Surrogate-model predictions

TmIn3(111) deposited on TaB2(10-12) by ML-r²SCAN+rVV10 → work of separation 2.76 J/m²